amorphous Nb48Si33Ti19 oxide by ML-r²SCAN with HSE06's shift (remark: a learned potential made the glass; this method failed a lab check) -> predicted E_Tauc 4.35 eV
a-Al2O3/MgSc interface, with 4.5 interfacial O atoms per nm² by ML-DFT-r2SCAN (remark: a learned potential made the glass; this method failed a lab check) -> eWF 3.26 eV
Al3Ga2Sn2Ge3N5 [#139] by ML-DFT-r2SCAN -> bulk modulus K 105 GPa
a-Al31.7Hf5Si1.9O61.4 by ML-r²SCAN with HSE06's shift (remark: a learned potential made the glass; this method failed a lab check) -> predicted E_Tauc 5.98 eV
monolayer MoSSe (S side down) on VN(100) by ML-r²SCAN+rVV10 with HSE06 band edges (remark: this method failed a lab check) -> Φ_Bn 0.20 eV
hexagonal Tc(10-10) on B1 LiF(100) by ML-r²SCAN+rVV10 (remark: this method failed a lab check) -> separation work 0.53 J/m²
CsTlSiSe3 [#12] by ML-r²SCAN+rVV10, averaged at 300 K -> average effective mass of holes 1.38 m_0
GaSbTe [Pnma] by ML-DFT-r2SCAN -> m_h 0.50 m_0
crystalline TiVN2 on amorphous SiO2 by ML-DFT-r2SCAN (remark: a learned potential made the glass) -> unrelaxed work of separation 0.67 J/m²
P2/c GdTaO4(001) on R-3m Bi2Te2Se(0001) by ML-r²SCAN+rVV10 with HSE06 band edges (remark: 4f levels left out) -> hole barrier from the film into the substrate -2.96 eV
ZrGeO4 [#88], Ho dopant on a Zr site by ML-r²SCAN with HSE06 band edges (remark: further charges may be stable; 4f levels left out) -> acceptor ionization energy (-1/0) 0.84 eV
a-Ga–Ta–O–N (20.3 at.% Ga, 16 at.% Ta, 50.3 at.% O and 13.4 at.% N) by ML-DFT-r2SCAN (remark: a learned potential made the glass) -> ΔE_form -2.21 eV per atom